ML-r²SCAN predicts that the interface between HfW2 and AlAs(110) has a γ_int of 0.98 J/m^2.